{"formula": "AsVO4", "sg": "Cmmm", "xc": "ML-r2SCAN+U", "linear pressure coefficient of E_g [meV/GPa]": -3}
{"formula": "F4H12AgNSe5", "sg": "Cc", "xc": "ML-r2SCAN+rVV10", "linear pressure coefficient of E_g [meV/GPa]": -38}
{"formula": "Al(OH)2Cl", "sg": "Pnma", "xc": "ML-DFT-r2SCAN", "linear pressure coefficient of E_g [meV/GPa]": 101}
{"formula": "ScPt2S4", "sg": "P2/m", "xc": "ML-DFT-r2SCAN", "linear pressure coefficient of E_g [meV/GPa]": -18}
{"formula": "Sr2Cd2Sb3", "sg": "C2/m", "xc": "ML-r2SCAN+rVV10", "linear pressure coefficient of E_g [meV/GPa]": 11}
{"formula": "KSnS4", "sg": "P21/c", "xc": "ML-r2SCAN+rVV10", "linear pressure coefficient of E_g [meV/GPa]": -11}
{"formula": "SnN2F2", "sg": "Cm", "xc": "ML-r2SCAN+rVV10", "linear pressure coefficient of E_g [meV/GPa]": -83}
{"formula": "BaSbSO6", "sg": "P-31c", "xc": "ML-DFT-r2SCAN", "linear pressure coefficient of E_g [meV/GPa]": 13}
{"formula": "BaAu2CrSe4", "sg": "I222", "xc": "ML-r2SCAN+rVV10", "linear pressure coefficient of E_g [meV/GPa]": -144}
{"formula": "ordered WSe0.8S1.2", "sg": "R3m", "xc": "ML-DFT-r2SCAN", "linear pressure coefficient of E_g [meV/GPa]": -16}
{"formula": "C22H17N", "sg": "C2", "xc": "ML-r2SCAN+rVV10", "linear pressure coefficient of E_g [meV/GPa]": -120}
{"formula": "Sr23CuSn4O32", "sg": "P2/m", "xc": "ML-DFT-r2SCAN", "linear pressure coefficient of E_g [meV/GPa]": 0}
{"formula": "Cu2MnSiSe3S", "sg": "Cm", "xc": "ML-DFT-r2SCAN", "linear pressure coefficient of E_g [meV/GPa]": 36}
{"formula": "Ca2Mg4S3O3", "sg": "Cc", "xc": "ML-r2SCAN+rVV10", "linear pressure coefficient of E_g [meV/GPa]": 37}
{"formula": "KMn3(HPO4)2(PO4)", "sg": "P21", "xc": "ML-r2SCAN+U", "linear pressure coefficient of E_g [meV/GPa]": 11}
{"formula": "BeMoF6", "sg": "P-1", "xc": "ML-r2SCAN+U", "linear pressure coefficient of E_g [meV/GPa]": -5}
{"formula": "Sr4RhTaO8", "sg": "Cmmm", "xc": "ML-DFT-r2SCAN", "linear pressure coefficient of E_g [meV/GPa]": 24}
{"formula": "SnMoO4", "sg": "I41/amd", "xc": "ML-r2SCAN+U", "linear pressure coefficient of E_g [meV/GPa]": -47}
{"formula": "Cd3Te2S", "sg": "Cc", "xc": "ML-r2SCAN+rVV10", "linear pressure coefficient of E_g [meV/GPa]": 52}
{"formula": "CsCuF3", "sg": "Pm-3m", "xc": "ML-r2SCAN+U", "linear pressure coefficient of E_g [meV/GPa]": -47}
{"formula": "Rb2Pd3S4", "sg": "Fddd", "xc": "ML-DFT-r2SCAN", "linear pressure coefficient of E_g [meV/GPa]": -9}
{"formula": "Al5P3Se3", "sg": "Pmm2", "xc": "ML-r2SCAN+rVV10", "linear pressure coefficient of E_g [meV/GPa]": -45}
{"formula": "Ca2BO3Cl", "sg": "Pnma", "xc": "ML-DFT-r2SCAN", "linear pressure coefficient of E_g [meV/GPa]": 58}
{"formula": "VOsF6", "sg": "R-3", "xc": "ML-r2SCAN+U", "linear pressure coefficient of E_g [meV/GPa]": -6}